Calculated results with some random noise added

[approximate HSE06] 2H-MoS₂, complex of P replacing S and Ta replacing Mo: binding energy (positive if they attract) (P_S(-1) + Ta_Mo(-1) + h⁺ → P_S–Ta_Mo(-1)) = -0.31 eV
[approximate r²SCAN] θ-Al₂O₃ (space group No. 12), P interstitial migration, charge state -1 (remark: The lowest form's or the saddle's largest moves, in the smaller cell and then in HSE06, add up to over 0.8 Å, so HSE06's value is less sure): migration barrier (along [0 1 0]) = 1.05 eV
[approximate HSE06] monoclinic ZrO₂, complex of F replacing O and La replacing Zr (remark: the host may rearrange around F_O–La_Zr(+2)): transition level above valence band (+2/+1) = 0.6 eV
[approximate r²SCAN] zinc-blende AlAs (space group No. 216), P interstitial migration, charge state -1: migration barrier (in all three dimensions) = 0.94 eV
[approximate HSE06] ordered Hf₀.₅Zr₀.₅O₂ (space group No. 7), complex of F replacing O and Ti replacing Hf, an ordered alloy: transition level above valence band (+2/+1) = 0.49 eV
[approximate HSE06] wurtzite GaN, complex of Ca replacing Ga and a Ga vacancy (remark: Ca_Ga–v_Ga(-4) may not be converged; Ca_Ga–v_Ga can rearrange into a lower defect): transition level below conduction band (-3/-4) = 0.6 eV
[approximate HSE06] monoclinic HfO₂, complex of a Hf vacancy and interstitial H (remark: the host may rearrange around v_Hf–H_i(0); the host may rearrange around v_Hf(-1)): binding energy (positive if they attract) (v_Hf(-1) + H_i(+1) → v_Hf–H_i(0)) = 1.95 eV
[approximate HSE06] CuAu-I ordered InGaAs2 (space group P-4m2), Te on As's site next to a vacancy of As, an ordered alloy: binding energy (positive if they attract) (Te_As(+1) + v_As(+1) + 2 e⁻ → Te_As–v_As(0)) = 0.05 eV